Surrogate-model predictions for materials that may not exist (not first-principles results)

- Ru(0001)/rock salt-type KBr(110) interface: ML-r²SCAN+rVV10 with HSE06 band edges Schottky barrier height for electrons 2.08 eV
- SrHfO3/Ba0.5Sr0.5TiO3 on Sr0.5Pb0.5HfO3(001): an ML model of a dielectric-dependent hybrid+SOC (remark: this method failed a lab check) barrier height for holes going from the first layer to the second layer -0.94 eV
- NH<sub>4</sub>CH<sub>2</sub>NS<sub>2</sub> (No. 29): ML-r²SCAN+rVV10 formation enthalpy -0.30 eV per atom
- 1L PtTe<sub>2</sub> supported on Zn(0001): ML-r²SCAN+rVV10 energy per unit area to separate the interface into unrelaxed slabs 0.58 J m-2
- Rh<sub>5</sub>RuMg<sub>2</sub>B<sub>2</sub> (No. 127), Ru–Mg exchange defect, charge: 0: ML-r2SCAN meta-GGA energy cost of swapping two nearby atoms 1.17 eV
- aluminum containing dissolved thallium at 400 kelvin: ML-r2SCAN meta-GGA Gibbs free energy of grain boundary segregation -0.77 eV
- IrNi<sub>2</sub>Si(311) slab (No. 225): ML-r2SCAN meta-GGA vacuum work function 4.83 eV
- Na<sub>2</sub>MnS<sub>2</sub>O<sub>8</sub> (No. 15): ML-HSE06 hybrid DFT estimated band gap E<sub>g</sub> 6.07 eV
- a-Y<sub>0.9</sub>La<sub>0.1</sub>O<sub>1.29</sub>N<sub>0.14</sub>–GaSb interface: ML-r²SCAN with hybrid band edges (remark: a learned potential made the glass; this method failed a lab check) conduction band offset (CBO, the insulator relative to the semiconductor) 1.85 eV
- IrCaF<sub>6</sub> (No. 148): ML-r²SCAN and HSE06 low-frequency dielectric constant 4.79
- La0.5Bi0.5Al0.25Sc0.75O3/AgTaO3 on K0.5Ag0.5TaO3(001): an ML model of a dielectric-dependent hybrid+SOC (remark: this method failed a lab check) barrier height for holes going from the first layer to the second layer 0.23 eV
- PtCu<sub>2</sub>La<sub>2</sub>Sr<sub>2</sub>BaO<sub>10</sub> (No. 8): ML-r²SCAN+U (remark: without LO-TO splitting) highest-frequency Γ mode without LO–TO splitting 649 cm^-1
- Fe<sub>4</sub>GaY<sub>3</sub>Ca<sub>4</sub>Si<sub>4</sub> (No. 63): ML-HSE06 hybrid DFT estimated band gap E<sub>g</sub> 0.00 eV
- Ba3CaMgGe2N6 (Cc): ML-r2SCAN meta-GGA shear modulus G 34.9 GPa
- Ba3Ta3Ti4O11 (P2/m): ML-r2SCAN meta-GGA shear modulus G 100 GPa
- melt-quenched amorphous silicon aluminum titanium oxide (Si<sub>0.72</sub>Al<sub>0.21</sub>Ti<sub>0.07</sub>O<sub>1.895</sub>): ML-r2SCAN meta-GGA (remark: a learned potential made the glass) ΔE<sub>f</sub> -2.96 eV per atom
- InFeLa<sub>2</sub>O<sub>6</sub> (No. 14): ML-HSE06 hybrid DFT ion-clamped dielectric constant 4.64
- FeAl<sub>2</sub>Zr(100) slab (No. 131): ML-r2SCAN meta-GGA vacuum work function 4.08 eV
- melt-quenched amorphous tantalum hafnium yttrium oxide (Ta<sub>0.46</sub>Hf<sub>0.44</sub>Y<sub>0.1</sub>O<sub>2.18</sub>): ML-r²SCAN+rVV10 (remark: a learned potential made the glass) gravimetric density 8.32 g/cm3
- V<sub>2</sub>RbCsH<sub>8</sub> (No. 156): ML-r2SCAN meta-GGA effective hole mass 13.9 mₑ
- CuIn3Sb2Te2 (Fmm2), (010) surface: ML-r2SCAN meta-GGA surface energy per unit area 0.36 J m-2
- InGa (P21/m): ML-r2SCAN meta-GGA formation enthalpy 0.06 eV per atom
- 1L HfSe<sub>2</sub> supported on Ga(010): ML-r²SCAN+rVV10 with HSE06 band edges (remark: this method failed a lab check) Schottky barrier height for electrons 0.22 eV
- MoCaO<sub>4</sub> (No. 88), interstitial H: ML-HSE06 hybrid DFT (remark: further charges may be stable) (+1/0) level relative to the valence band maximum 3.69 eV